Estimated by a model fitted to DFT

## TmTl(110)/Mo(110) stack
ML-predicted r2SCAN+rVV10 results
work of separation: 3.1 J/m²

## Ta2C(10-10)/Ni3Sn4(001) stack
ML-predicted r2SCAN+rVV10 results
work of separation: 3.7 J/m²

## PbSe(111)/CaWO4(001) stack
ML-predicted r2SCAN+rVV10 results
work of separation: 0.3 J/m²

## hexagonal La(0001)/CoGa(110) stack
ML-predicted r2SCAN+rVV10 results
work of separation: 2.8 J/m²